Formula	Space group	Theory	Abbe number
Cs3CeS8	I-42m	ML-r2SCAN+rVV10 shifted to the HSE06 gap	13.0